Machine-learning estimates, not calculations

ML-predicted HSE06 predicts that a nearest-neighbor pair of Ti at an Al site and Se substituting for O in α-Al2O3 (R-3c) has an equilibrium binding energy at mid-gap of 0.41 eV.

ML-estimated HSE06 gives the 1NN complex of a single F atom replacing N with Ga at an interstitial site in wurtzite GaN a Fermi-level-dependent binding energy at the valence band's top of -2.47 eV.

estimated HSE06 gives Se on Ge's site next to interstitial Li in Ge-I a binding energy evaluated at mid-gap of -0.55 eV.

estimated HSE06 gives indium on the zinc site paired with substitutional niobium on the zinc sublattice in wurtzite ZnO a binding energy of the +4 complex of -1.28 eV.

estimated HSE06 predicts that the Nb_Hf-Sn_Hf pair in o-HfO2 (Pca21) has a pair binding energy (Nb_Hf(-2) + Sn_Hf(-2) → Nb_Hf–Sn_Hf(-4)) of -0.22 eV.

surrogate DFT-HSE06 gives Pd at a substitutional site neighboring interstitial vanadium in diamond cubic Si (Fd-3m) an association energy ((Pd(Si)–vanadium(i))′ from Pd(Si)′ + vanadium(i)^×, positive if bound) of 1.51 eV.

estimated HSE06 gives the Cu_Zr-O_i complex in monoclinic ZrO2 a pair binding energy (Cu_Zr(-2) + O_i(-2) → Cu_Zr–O_i(-4)) of -0.08 eV.

ML-HSE gives substitutional Be complexed with vanadium in an interstitial position in C (Fd-3m, cubic) a binding energy (positive if they attract) (Be_C(-2) + vanadium_i(+1) → Be_C–vanadium_i(-1)) of 3.72 eV.

ML-estimated HSE06 gives O on the Si sublattice with N at a site normally held by O as its nearest neighbour in α-quartz SiO2 a E_B (neutral) of 2.98 eV.

ML-HSE06 gives one B atom in place of a host Hf atom as a nearest neighbour of Mg substituting for Hf in HfZrO4 (Pc) (an ordered alloy) an energy gain upon B_Hf(-3) + Mg_Hf(-2) → B_Hf–Mg_Hf(-5) of -0.46 eV.

estimated HSE06 predicts that a complex of a F interstitial defect and a vanadium interstitial defect in 4H-carborundum (P63mc, no. 186) has a binding energy Eb (F_i′ + vanadium_i^• ⇌ (F_i-vanadium_i)^×, > 0 is attractive) of 1.2 eV.

ML-estimated HSE06 gives a complex of a chlorine atom occupying an oxygen site and an Y_Sr substitution in tetragonal SrTiO3 (I4/mcm) a binding energy (positive if they attract) (Fermi level at mid-gap) of -0.13 eV.

estimated HSE06 predicts that a single Si atom replacing Ti directly beside a single Te atom replacing O in rutile TiO2 has a neutral complex dissociation energy of 0.43 eV.

ML-estimated HSE06 predicts that the As_B-La_B pair in zinc-blende BAs has a binding energy (Fermi level at the valence band's top) of 0.06 eV.

surrogate HSE06 predicts that Nb on Al's site next to Y on Al's site in wurtzite AlN has a pair binding energy at total charge +1 of 0.23 eV.

ML-estimated HSE06 gives Cd at a site normally held by Ge as a nearest neighbour of Cu on the Ge sublattice in rutile GeO2 (P42/mnm) a pair binding energy for a Fermi level at the valence band's top of 0.67 eV.

surrogate HSE06 predicts that the Li_Ga-Mo_Ga pair in β-Ga2O3 has a binding energy (positive if they attract) (Fermi level at the host's own trapped hole's level) of -0.25 eV.

ML-estimated HSE06 predicts that Li substituting for Sc with Sb occupying one Sc site as its nearest neighbour in bixbyite Sc2O3 has a binding energy (positive if they attract) (Li_Sc(-2) + Sb_Sc(0) → Li_Sc–Sb_Sc(-2)) of 0.29 eV.